Learned estimates of DFT results for real and hypothetical materials (not simulated directly):

1L α-In₂Se₃ (octahedral In down) on a Sc(10-10) electrode | ML-r²SCAN+rVV10 with HSE06 band edges (remark: this method failed a lab check) | Schottky barrier Φn 0.06 eV
LaScO₃/CaₓPb₁₋ₓSnO₃ (x = 0.5) heterojunction, coherently strained to (001)-oriented KTaO₃ | an ML model of a dielectric-dependent hybrid with spin–orbit coupling (remark: this method failed a lab check) | conduction band offset of Ca₀.₅Pb₀.₅SnO₃ with respect to LaScO₃ -2.14 eV
F-43m BeSe(110)/F-43m ZnTe(110) | ML-r²SCAN+rVV10 (remark: this method failed a lab check) | work of separation W_sep 0.18 J/m^2
CsNaSe [Pnma, orthorhombic] | ML-r²SCAN and r²SCAN+rVV10 | optical permittivity ε_opt 3.88
NaHfAl9In3PO23 [P-1], at 300 K | ML-r2SCAN meta-GGA | lattice contribution to thermal conductivity in the isotopically pure limit 5.7 W/mK
Fm-3m NbC(100)/P6₃/m Nb₃Se₄(10-10) | ML-r²SCAN+rVV10 (remark: this method failed a lab check) | work of separation W_sep 1.41 J/m^2
1L MoSi₂N₄ on a Zn(0001) electrode | ML-r²SCAN+rVV10 | unrelaxed work of separation W_sep 0.37 J/m^2
Fm-3m HfC(100)/Pm-3m TaIr₃(100) | ML-r²SCAN+rVV10 (remark: this method failed a lab check) | work of separation W_sep 3.70 J/m^2
amorphous Sb93Sn5Hf2 oxide | ML-r2SCAN meta-GGA (remark: a learned potential made the glass) | zero-frequency dielectric constant 15.3
SnMo4Pb3F24 [R3], (10-14) surface, from the bulk band edges | ML-r²SCAN+U | ionisation energy 7.24 eV
(10-10) HfTa₅FeMo₅IrRu surface [P-62m, hexagonal] | ML-r2SCAN meta-GGA | work function Φ 4.27 eV
NaAlSe₂ [Pna2₁, orthorhombic] | ML-r2SCAN meta-GGA | optical dielectric constant calculated with r2SCAN 4.18
IrP₃O₉ [Cc, monoclinic] | ML-HSEsol | static dielectric constant 4.94
Pnma SrSnO3(001) on P41212 SiO2(100) | ML-r²SCAN+rVV10 (remark: this method failed a lab check) | work of separation W_sep 3.08 J/m^2
amorphous SiO2/HfO2 with an oxide layer of 50% Ce and 50% Sn | ML-r2SCAN meta-GGA (remark: a learned potential made the glass; this method failed a lab check; the HfO2 is largely crystalline) | threshold voltage shift -0.310 V
beryllium silicon nitride [Pna2₁, orthorhombic] | ML-r2SCAN meta-GGA (remark: without LO-TO splitting) | highest phonon wavenumber at q = 0 (without LO–TO splitting) 975 cm^-1
(010) Pt₁₃Se₂ surface [P-1, triclinic] | ML-r2SCAN meta-GGA | work function Φ 5.24 eV
K2Sn2Se3 [P213] | ML-r2SCAN meta-GGA | electron effective mass 1.44 mₑ
MgₓZn₁₋ₓO (x = 0.0625)/MgₓZn₁₋ₓO (x = 0.1875) heterojunction, coherently strained to (0001)-oriented Al₀.₃₇₅Ga₀.₆₂₅N | ML-HSE06 with spin–orbit coupling (remark: this method failed a lab check) | conduction band offset of Mg₀.₁₈₇₅Zn₀.₈₁₂₅O with respect to Mg₀.₀₆₂₅Zn₀.₉₃₇₅O 0.16 eV
amorphous Si₀.₇₁Zn₀.₁₃Zr₀.₁P₀.₀₆O₁.₉ | ML-r²SCAN with HSE06's shift (remark: a learned potential made the glass; this method failed a lab check) | predicted optical band gap Eg from the Tauc plot 5.97 eV
P2₁/m Pt₆Si₅(001) contact on Cmce P(010) | ML-r²SCAN+rVV10 with HSE06 band edges (remark: this method failed a lab check) | Schottky barrier Φn 0.26 eV
barium triselenide [P-42₁m, tetragonal], N atom occupying a Se lattice site, growth conditions giving the lowest defect formation energy | ML-r²SCAN+rVV10 with HSE06 band edges (remark: further charges may be stable) | defect formation energy with EF halfway between the VBM and CBM 3.62 eV
Sr3Mg2Zn4 [C2/m] | ML-r2SCAN meta-GGA | predicted E_gap 0.00 eV
amorphous silicon strontium magnesium aluminum oxynitride (Si₀.₃₁Sr₀.₃₁Mg₀.₂₈Al₀.₁O₀.₆₈N₀.₄₅₃) | ML-HSE06 hybrid DFT (remark: a learned potential made the glass) | predicted bandgap with tail states 3.31 eV